Neural-network predictions for possibly hypothetical materials:

ML-r2SCAN+rVV10 run on amorphous Si69B17Mg14 oxide (remark: a learned potential made the glass) finished: energy of formation = -2.89 eV per atom
ML-r2SCAN+rVV10 run on amorphous Si56Al22B22 oxynitride with 32% N (remark: a learned potential made the glass) finished: energy of formation = -2.24 eV per atom
ML-r2SCAN+rVV10 run on amorphous Bi82Ni18 oxynitride with 53% N (remark: a learned potential made the glass) finished: energy of formation = -0.54 eV per atom
ML-r2SCAN+rVV10 run on glassy Al32.8Hf7.6Si1.7O38.2N19.7 (remark: a learned potential made the glass) finished: energy of formation = -2.60 eV per atom
ML-r2SCAN run on glassy Fe4Si3B3 (remark: a learned potential made the glass) finished: energy of formation = 0.04 eV per atom
ML-r2SCAN+rVV10 run on glassy (Sc0.52La0.48)2O3 (remark: a learned potential made the glass) finished: energy of formation = -3.75 eV per atom
ML-r2SCAN+rVV10 run on glassy (Si0.81Hf0.19)O2 (remark: a learned potential made the glass) finished: energy of formation = -3.08 eV per atom
ML-r2SCAN+rVV10 run on glassy Si0.91N0.09:H (22 at.% H, ρ = 2.265 g/cm³) (remark: a learned potential made the glass) finished: energy of formation = 0.11 eV per atom
ML-r2SCAN+rVV10 run on glassy Si24.7K10.1Na4.6Li2.5O58.1 (remark: a learned potential made the glass) finished: energy of formation = -2.79 eV per atom
ML-r2SCAN+rVV10 run on amorphous Si56Sb16Se28 (remark: a learned potential made the glass) finished: energy of formation = -0.02 eV per atom
ML-r2SCAN+rVV10 run on amorphous Sb21In7As72 (remark: a learned potential made the glass) finished: energy of formation = 0.03 eV per atom
ML-r2SCAN+rVV10 run on glassy Zr22.6Y17.1O39.2N21.1 (remark: a learned potential made the glass) finished: energy of formation = -3.00 eV per atom
ML-r2SCAN run on amorphous Zn61Mo31P8 (remark: a learned potential made the glass) finished: energy of formation = 0.09 eV per atom
ML-r2SCAN+rVV10 run on glassy Zr20Sr20O60 (remark: a learned potential made the glass) finished: energy of formation = -3.47 eV per atom
ML-r2SCAN+rVV10 run on glassy B14.9Te14.2Si9.2O46.9N14.8 (remark: a learned potential made the glass) finished: energy of formation = -1.76 eV per atom
ML-r2SCAN+rVV10 run on glassy IGTO (Sn:In:Ga = 50:45:5) (remark: a learned potential made the glass) finished: energy of formation = -1.78 eV per atom
ML-r2SCAN+rVV10 run on amorphous Si15Ge8Se70S7 (remark: a learned potential made the glass) finished: energy of formation = -0.22 eV per atom
ML-r2SCAN+rVV10 run on amorphous S83Sn12Ge5 oxide (remark: a learned potential made the glass) finished: energy of formation = -1.71 eV per atom
ML-r2SCAN+rVV10 run on glassy Al14.2Hf13.8Y9.3O62.8 (remark: a learned potential made the glass) finished: energy of formation = -3.60 eV per atom
ML-r2SCAN+rVV10 run on glassy germanium-arsenic-tellurium (52 at.% Ge, 7 at.% As and 41 at.% Te) (remark: a learned potential made the glass) finished: energy of formation = 0.09 eV per atom
ML-r2SCAN+rVV10 run on glassy Al40.4Zr5.5O18.9N35.1 (remark: a learned potential made the glass) finished: energy of formation = -2.00 eV per atom
ML-r2SCAN+rVV10 run on amorphous Si75Ni10Ge9Hf6 oxide (remark: a learned potential made the glass) finished: energy of formation = -2.83 eV per atom
ML-r2SCAN+rVV10 run on glassy Si32.2B2.3Al1.9Ta1.5O37.3N24.8 (remark: a learned potential made the glass) finished: energy of formation = -2.10 eV per atom
ML-r2SCAN+rVV10 run on glassy Si0.643B0.268C0.089:H (44 at.% H, ρ = 1.777 g/cm³) (remark: a learned potential made the glass) finished: energy of formation = 0.12 eV per atom
ML-r2SCAN+rVV10 run on glassy La19.8Y18Al6B2.3O23.2N30.7 (remark: a learned potential made the glass) finished: energy of formation = -2.37 eV per atom
ML-r2SCAN+rVV10 run on glassy antimony-selenium (36 at.% Sb and 64 at.% Se) (remark: a learned potential made the glass) finished: energy of formation = -0.16 eV per atom
ML-r2SCAN run on melt-quenched amorphous cobalt-scandium-silicon (72 at.% Co, 11 at.% Sc and 17 at.% Si) (remark: a learned potential made the glass) finished: energy of formation = -0.16 eV per atom
ML-r2SCAN+rVV10 run on glassy Nb12.9La10.5Hf9.6O67.1 (remark: a learned potential made the glass) finished: energy of formation = -3.43 eV per atom
ML-r2SCAN+rVV10 run on glassy Si12.6Nb11Ti7.9O68.5 (remark: a learned potential made the glass) finished: energy of formation = -2.97 eV per atom
ML-r2SCAN+rVV10 run on glassy arsenic-antimony-selenium (23 at.% As, 36 at.% Sb and 41 at.% Se) (remark: a learned potential made the glass) finished: energy of formation = -0.07 eV per atom
ML-r2SCAN+rVV10 run on glassy Si36.7Sr6.5O10.8N46 (remark: a learned potential made the glass) finished: energy of formation = -1.47 eV per atom
ML-r2SCAN+rVV10 run on glassy (Hf0.66Ti0.17Zr0.17)O2 (remark: a learned potential made the glass) finished: energy of formation = -3.65 eV per atom